amorphous Si61Ba30Zr9 oxide by ML-r2SCAN with HSE06's shift (remark: a learned potential made the glass; this method failed a lab check) => predicted Tauc gap 5.90 eV
GaN(000-1) with a Ti5Si3 overlayer by ML-DFT-r2SCAN => interface energy 0.45 J/m²
Y5AlTiC5O21 (space group No. 1) by ML-PBE0 => formation energy -2.71 eV/atom
Ge/Mg0.875Zn0.125S heterostructure (substrate: GaAs(001)) by ML-HSE06 + spin-orbit coupling (remark: this method failed a lab check) => hole barrier from the first layer into the second 2.52 eV